ML estimates for possibly hypothetical materials (not first-principles results):

Calculations on P-4m2 AlGaAs2(100) [zincblende (110)] on Fm-3m NaCl(100) with ML-r²SCAN+rVV10 with HSE06 band edges yield a valence band offset (film relative to the substrate) of 3.70 eV.
Calculations on Ba₂TeSe₅ [Cmm2] with ML-G0W0 with spin-orbit coupling yield a predicted band gap of 1.41 eV.
With ML-r2SCAN, we obtain for TlAgSrF₆ [P4₂nm] an electron effective mass of 0.67 m0.
With ML-r²SCANh, we obtain for NZP-type SrTi₄(PO₄)₆ an E_form of -2.91 eV atom⁻¹.
With ML-r²SCAN with HSE06 band edges, we obtain for the F_S defect in ZnS (zinc(II) sulfide) [F4̄3m] (remark: further charges may be stable) a (+/0) defect level above the top of the valence band of 2.75 eV.
With ML-r²SCAN and r²SCAN+rVV10, we obtain for KInGa₂I₄ [P2/m] an electronic contribution to the dielectric constant of 6.10.
Calculations on CaRh2Sc [P4/mmm] with ML-r2SCAN yield a free-carrier plasma frequency of 5.68 eV.
With ML-r²SCAN+U, we obtain for PbFe2O5 [C2/c] an E_form of -1.42 eV atom⁻¹.
With ML-PBEsol, we obtain for the (411) face of Sr₄MgPdAl₂ [I4/mcm] an E_surf of 0.62 J/m2.
Calculations on C₂₂H₁₄N₄O₄ [P1̄] with ML-r²SCAN+rVV10 yield an incompressibility of 15.3 GPa.
Calculations on CdSnGeTeSe2 [Cc] with ML-r²SCAN+rVV10 (remark: without LO-TO splitting) yield a highest optical phonon frequency at Γ of 200 cm⁻¹.
With ML-r2SCAN, we obtain for GdTiMn₂Tl₄O₉ [I4/m] an effective hole mass of 2.15 m0.
Calculations on PtSi₂As₄ [P3̄] (temperature: 300) with ML-r²SCAN+rVV10 yield an average lattice thermal conductivity κL at 300 K without isotope scattering (Boltzmann transport equation, r2SCAN) of 23.8 W/(m·K).
With ML-r²SCAN+rVV10, we obtain for SiPCl [P3m1] an incompressibility of 28.2 GPa.
Calculations on the neutral V_O defect in Ag₂W₂O₇ (silver ditungstate) [P1̄] (in the oxygen-rich limit) with ML-r2SCAN yield a formation energy E_f of 3.86 eV.
Calculations on the (100) face of Hf₃InN [Cmcm] with ML-r2SCAN yield a work function of 3.64 eV.
With an ML model of the study of adsorption in HSE06+D4 (starting from r²SCAN's structures), we obtain for the (021) face of Zr₃Rh₃In [Cmcm] an adsorption energy ΔE_H calculated with HSE06+D4 of -0.95 eV.
Calculations on Ta₂VSnC₂S₂ [R3̄m] with ML-r²SCAN+rVV10 yield a predicted band gap of 0.00 eV.
Calculations on amorphous (Al₂O₃)₀.₅₇(Li₂O)₀.₄₃ with ML-r²SCAN+rVV10 (remark: a learned potential made the glass) yield a tensile modulus of 110 GPa.
With ML-r2SCAN, we obtain for one iridium and one palladium atom with their lattice sites swapped in Ir₃Pd₁₃Sb₁₆ [R3̄m] (charge: 0) a defect formation energy E_form of a closely spaced antisite pair of 0.25 eV.
With ML-r2SCAN, we obtain for one vanadium and one silver atom with their lattice sites swapped in AgVO₃ (silver metavanadate) [R3̄] (charge: 0) a defect formation energy E_form of a closely spaced antisite pair of 2.84 eV.
Calculations on the In₀.₁₂₅Ga₀.₈₇₅As–Hg₀.₂₅Zn₀.₇₅S₀.₁₂₅Se₀.₈₇₅ heterointerface grown on GaAs(001) with ML-HSE06 + spin-orbit coupling (remark: this method failed a lab check) yield a conduction band offset (second layer relative to the first layer) of -0.24 eV.
Calculations on Sn₂HWBrO₄ [P2] with ML-r²SCAN, averaged at 300 K, over all directions yield a mean hole effective mass mh* of 1.44 m0.
Calculations on ScFe₃Ga₄ [C2] with ML-r2SCAN yield a free-carrier plasma frequency of 2.09 eV.
Calculations on Tm3Mn2InAs2S12 [Cc] with ML-r2SCAN (remark: 4f levels left out) yield a predicted band gap of 0.97 eV.
With ML-r2SCAN, we obtain for the (001) face of La₂NiRh₃As₄ [P4̄m2] a work function of 3.57 eV.
With ML-r²SCAN with HSE06 band edges, we obtain for PtSn₂ on a diamond(110) substrate (remark: this method failed a lab check) an electron injection barrier of 4.11 eV.
Calculations on BaIr2BAs [I4mm] with ML-r2SCAN yield a predicted band gap of 0.00 eV.
Calculations on Mg₅VO₆ [P2/m] with ML-r²SCAN+U yield an incompressibility of 168 GPa.
With ML-r2SCAN, we obtain for Ba as a dilute alloying solute in Ru (ruthenium metal) [P6₃/mmc] a solution enthalpy referenced to the pure solute element of 6.11 eV.
With ML-r²SCAN+rVV10, we obtain for Rh(111) on TaN(11−20) (ε-TaN structure) (remark: this method failed a lab check) a work of separation (WoS) of 3.01 J/m2.
With ML-r2SCAN, we obtain for Pt₃Pb on an InGaAs₂(110) substrate a specific interfacial energy of -0.25 J/m2.